| Compound | Symmetry | Case | Functional | Remark | Result |
|---|---|---|---|---|---|
| Ta6CN | Amm2 | (010) surface | an ML model of the study of adsorption in HSE06+D4 (starting from r²SCAN's structures) | - | ΔE_ads of H (HSE06-D4) -1.4 eV |
| RbTlCuAuS2 | No. 61 | - | ML-r²SCAN | - | clamped-ion permittivity ε_∞ computed with the r2SCAN functional 6.3 |
| ZrTiB | I4/mmm | (001) surface | ML-r²SCAN | - | specific surface energy 1.5 J m⁻² |
| non-crystalline GaCaOxNy (Ga:Ca = 79:21, O:N = 91:9) | - | - | ML-HSE | a learned potential made the glass | predicted energy gap including band tails 3.8 eV |
| I-42m Cu2ZnGeS4(001) on I41md NbAs(103) | - | - | ML-r²SCAN+rVV10 | this method failed a lab check | work of separation per unit area 0.8 J m⁻² |
| Sr2LaGaO5 | No. 69 | - | ML-r²SCAN | - | high-frequency dielectric constant 3.9 |
| Fe2PdS4 | Cmm2 | - | ML-r²SCAN | - | ρ(300 K) 94 micro-ohm cm |
| Sc2GeAs(10-14) slab | No. 166 | - | ML-r²SCAN | - | r2SCAN E_ad(H2O) -0.7 eV |
| TiN(100)/Ge(110) stack, lattice match 2 | - | - | ML-r²SCAN+rVV10 | this method failed a lab check | work of separation per unit area 1.1 J m⁻² |
| LaSn3(111) contact on hexagonal MoS2(0001), lattice match 2 | - | - | ML-r²SCAN+rVV10 with HSE06 band edges | this method failed a lab check | φ_Bn 0.3 eV |
| HfS2 monolayer/Ti(0001) | - | - | ML-r²SCAN+rVV10 with HSE06 band edges | this method failed a lab check | φ_Bn 0.6 eV |
| Si24H32N6O2S4 | No. 2 | - | ML-r²SCAN+rVV10 | - | effective mass (holes) 4 m₀ |
| non-crystalline Al0.44Hf0.37Ti0.19O1.78 | - | - | ML-r²SCAN | a learned potential made the glass | DC dielectric constant 16 |
| Cu3(BO3)P | No. 2 | - | ML-r²SCAN+rVV10 | - | r2SCAN-BTE orientationally averaged lattice thermal conductivity at room temperature in the isotopically pure limit 1.8 W m⁻¹ K⁻¹ |
| non-crystalline La0.56Al0.24Zr0.2O1.6 | - | - | ML-r²SCAN+rVV10 | a learned potential made the glass | tensile modulus 96 GPa |
| Ca4AsI5 | No. 12 | - | ML-r²SCAN+rVV10 | - | CBM effective mass 0.5 m₀ |
| Ca-terminated CaZrO3(010) covered by Co(0001) | - | - | ML-r²SCAN+rVV10 with HSE06 band edges | - | φ_Bn 1.9 eV |
| SrF2(211) slab | No. 225 | - | ML-r²SCAN | - | E_vac − E_VBM 7.6 eV |
| BiSeI | No. 62 | - | ML-HSE | - | predicted E_g 2.1 eV |
| SmZn8Sb2Pd2Au5 | No. 1 | - | ML-PBEsol + SOC | - | ρ(300 K) 38 micro-ohm cm |
| non-crystalline Ti0.42La0.41Y0.17O1.71 | - | - | ML-r²SCAN+rVV10 | a learned potential made the glass | tensile modulus 98 GPa |
| NbAs(001) contact on hexagonal CuI(0001)A | - | - | ML-r²SCAN+rVV10 with HSE06 band edges | this method failed a lab check | φ_Bn 1.5 eV |
| non-crystalline AlSiOxNy (Al:Si = 52:48, O:N = 88:12) | - | - | ML-r²SCAN+rVV10 | a learned potential made the glass | dens. 2.8 g/cm^3 |
| C10H8Cl2ZnN2 | No. 2 | - | ML-HSE | - | predicted E_g 3.6 eV |